Surrogate-model predictions

Compound & Method & Remark & Result \\
\hline
MoC(10−10) covered by Sr(001) & ML-r2SCAN+rVV10 & this method has passed no lab check, and failed one on pairs that react & work of interfacial separation per unit area 2.2 J m⁻² \\
MnO2(110) with a CsAgO(110) overlayer & ML-r2SCAN+rVV10 & - & interface separation energy 0.7 J m⁻² \\
P42/mnm RuO2(110) on F-43m ScPtSb(110) & ML-r2SCAN+rVV10 & this method failed a lab check: work of separation & interface separation energy 2.8 J m⁻² \\
Ag2GeS3(110) with a RuSi(100) overlayer & ML-r2SCAN+rVV10 & - & interface separation energy 1.8 J m⁻² \\
V2C(110) covered by Sr(111) & ML-r2SCAN+rVV10 & this method has passed no lab check, and failed one on pairs that react & work of interfacial separation per unit area 2.1 J m⁻² \\
LaNi2(110) with a Ta6S(001) overlayer & ML-r2SCAN+rVV10 & - & interface separation energy 3.9 J m⁻² \\
MgCu2(100) with a Co2FeAl(111) overlayer & ML-r2SCAN+rVV10 & - & interface separation energy 3.3 J m⁻² \\
PtS(100) with a PtSn(10-11) overlayer & ML-r2SCAN+rVV10 & this method failed a lab check: work of separation & interface separation energy 2.2 J m⁻² \\